A fitted model's guesses for possibly hypothetical materials (not calculations):

amorphous indium silicon aluminum oxide (Si/(In+Si+Al) = 0.11, Al/(In+Si+Al) = 0.1)
functional: ML-r2SCAN+rVV10
remark: a learned potential made the glass
formation energy relative to the pure elements: -2.1 eV/atom

a-Ge–Si–S (26 at.% Ge, 24 at.% Si and 50 at.% S)
functional: ML-r2SCAN+rVV10
remark: a learned potential made the glass
formation energy relative to the pure elements: -0.4 eV/atom

amorphous Sr45Al45Si10 oxide
functional: ML-r2SCAN+rVV10
remark: a learned potential made the glass
formation energy relative to the pure elements: -3.2 eV/atom

amorphous Ti54Ge46 oxide
functional: ML-r2SCAN+rVV10
remark: a learned potential made the glass
formation energy relative to the pure elements: -2.6 eV/atom

amorphous Al71Si15La14 oxide
functional: ML-r2SCAN+rVV10
remark: a learned potential made the glass
formation energy relative to the pure elements: -3.3 eV/atom

a-GaAlON (25.3 at.% Ga, 16.2 at.% Al, 50.9 at.% O and 7.6 at.% N)
functional: ML-r2SCAN+rVV10
remark: a learned potential made the glass
formation energy relative to the pure elements: -2.2 eV/atom

amorphous Ag83Nb9Ta8 oxide
functional: ML-r2SCAN+rVV10
remark: a learned potential made the glass
formation energy relative to the pure elements: -1.2 eV/atom

a-B$_{0.16}$C$_{0.84}$:H (50 at.% H, density 2.194 g/cm³)
functional: ML-r2SCAN+rVV10
remark: a learned potential made the glass
formation energy relative to the pure elements: 0.2 eV/atom

a-Ge–As–Se (28 at.% Ge, 32 at.% As and 40 at.% Se)
functional: ML-r2SCAN+rVV10
remark: a learned potential made the glass
formation energy relative to the pure elements: -0.1 eV/atom

amorphous B49Si30Y21 oxide
functional: ML-r2SCAN+rVV10
remark: a learned potential made the glass
formation energy relative to the pure elements: -3.0 eV/atom

amorphous zinc germanium indium oxide (Ge/(Zn+Ge+In) = 0.37, In/(Zn+Ge+In) = 0.04)
functional: ML-r2SCAN+rVV10
remark: a learned potential made the glass
formation energy relative to the pure elements: -1.7 eV/atom

a-SiMgON (34.3 at.% Si, 2.6 at.% Mg, 46.7 at.% O and 16.4 at.% N)
functional: ML-r2SCAN+rVV10
remark: a learned potential made the glass
formation energy relative to the pure elements: -2.4 eV/atom

a-Ge–P–Te–Se (24 at.% Ge, 15 at.% P, 15 at.% Te and 46 at.% Se)
functional: ML-r2SCAN+rVV10
remark: a learned potential made the glass
formation energy relative to the pure elements: -0.1 eV/atom

a-Hf-Si-O (cation ratio Hf:Si = 86:14)
functional: ML-r2SCAN+rVV10
remark: a learned potential made the glass
formation energy relative to the pure elements: -3.6 eV/atom

amorphous Sb8Te78Se14
functional: ML-r2SCAN+rVV10
remark: a learned potential made the glass
formation energy relative to the pure elements: 0.1 eV/atom

amorphous aluminum lanthanum silicon oxide (La/(Al+La+Si) = 0.34, Si/(Al+La+Si) = 0.18)
functional: ML-r2SCAN+rVV10
remark: a learned potential made the glass
formation energy relative to the pure elements: -3.4 eV/atom